Estimates for ideal, clean interfaces

- cubic lanthanum(111) on top of tin selenide (100) [Pnma]: ML-r²SCAN+rVV10 (remark: this method failed a lab check: work of separation) separation work 1.75 J/m2
- aluminum diboride (10-12) on top of dihafnium silicide (211): ML-r²SCAN+rVV10 separation work 3.7 J/m2